Estimated by a model fitted to DFT

formula  theory  remark  work of separation W_sep [J/m²]
Chevrel-phase Mo3Te4 (10-11) deposited on hexagonal Nb3S4 (10-10)  ML-estimated r²SCAN+rVV10  -  1.23
orthorhombic BaPd (010) deposited on cubic RuAl (100)  ML-estimated r²SCAN+rVV10  -  2.23
orthorhombic BaTiO3 (100) deposited on hexagonal GdInO3 (10-10)  ML-estimated r²SCAN+rVV10  -  1.94
FeB-type ZrGe (001) deposited on AlB2-type ThNi2 (0001)  ML-estimated r²SCAN+rVV10  -  3.6
delafossite PtCoO2 (01-12) deposited on cubic Fe (110)  ML-estimated r²SCAN+rVV10  -  3.49
β-Mg2Si (110) deposited on perovskite NdRhO3 (100)  ML-estimated r²SCAN+rVV10  -  2.97
cubic FeNi3 (111) deposited on γ′-Cu3Al (001)  ML-estimated r²SCAN+rVV10  -  4.04
Pnnm PtGe2(101) on Fm-3m PbSe(110)  ML-estimated r²SCAN+rVV10  this method failed a lab check: work of separation  0.95
fcc Cu (111) deposited on rhombohedral LaAlO3 (01-12)  ML-estimated r²SCAN+rVV10  this method failed a lab check: work of separation  1.05
Fe (110) on a FeB-type TiSi (210) substrate  ML-estimated r²SCAN+rVV10  this method has passed no lab check, and failed one on pairs that react  4.08
P63/mcm Zr5Al3C(10-10) on R-3m RbSmO2(10-11)  ML-estimated r²SCAN+rVV10  this method failed a lab check: work of separation  0.99
P63/mmc AlTi4N3(0001) on I-4 InPS4(100)  ML-estimated r²SCAN+rVV10  this method failed a lab check: work of separation  3.29
zircon-type NbBO4 (100) deposited on orthorhombic YCuS2 (100)  ML-estimated r²SCAN+rVV10  -  0.49
Ni (001) on a rock salt-type MgO (110) substrate  ML-estimated r²SCAN+rVV10  this method failed a lab check: a work of adhesion's change between two substrates  2.36
tetragonal CdZnTe2 (100) [zincblende (110)] deposited on orthorhombic Ba2ZnAs2 (010)  ML-estimated r²SCAN+rVV10  -  0.53
Sc (0001) on a TiO2-terminated cubic perovskite-type SrTiO3 (001) substrate  ML-estimated r²SCAN+rVV10  this method failed a lab check: a work of adhesion's change between two substrates  2.87
trirutile Bi2MgO6 (110) deposited on tetragonal SnO2 (110)  ML-estimated r²SCAN+rVV10  -  2.77
I41/amd Sn(110) on P42/mnm TiO2(110)  ML-estimated r²SCAN+rVV10  this method failed a lab check: work of separation  0.7
cubic Nb3Ge (110) deposited on rhombohedral KPrS2 (10-14)  ML-estimated r²SCAN+rVV10  this method failed a lab check: work of separation  1.42
cubic ScAl3 (110) deposited on orthorhombic YGe3 (021)  ML-estimated r²SCAN+rVV10  -  2.25
α-Ta (110) deposited on rhombohedral CuFeO2 (01-12)  ML-estimated r²SCAN+rVV10  this method failed a lab check: work of separation  3.01
C2/c Cu6Sn5(001) on Fm-3m YB12(110)  ML-estimated r²SCAN+rVV10  -  2.33
perovskite Ti3AlN (100) deposited on D03 LaMg3 (100)  ML-estimated r²SCAN+rVV10  -  1.77
Ga(010) on IrO2(101) (rutile structure)  ML-estimated r²SCAN+rVV10  this method has passed no lab check, and failed one on pairs that react  3.17
cubic MgPd (110) deposited on B2 HoMg (110)  ML-estimated r²SCAN+rVV10  -  2.3
NaCl-type HoS (100) deposited on orthorhombic PtGeSe (010)  ML-estimated r²SCAN+rVV10  this method failed a lab check: work of separation  1.42
Pm-3m KMgF3(100) on Fm-3m BaS(100)  ML-estimated r²SCAN+rVV10  -  0.5
fcc Pt (100) deposited on hexagonal PbI2 (0001)  ML-estimated r²SCAN+rVV10  this method failed a lab check: work of separation  0.91
tetragonal Nb5Si3 (100) deposited on cubic Rb2SnCl6 (100)  ML-estimated r²SCAN+rVV10  this method failed a lab check: work of separation  0.52
tetragonal V8N (110) deposited on cubic TiN (100)  ML-estimated r²SCAN+rVV10  -  4.05
fcc Rh (111) deposited on rhombohedral MnTiO3 (0001)  ML-estimated r²SCAN+rVV10  this method failed a lab check: work of separation  1.37
C15 NdMg2 (100) deposited on cubic CsF (100)  ML-estimated r²SCAN+rVV10  this method failed a lab check: work of separation  0.73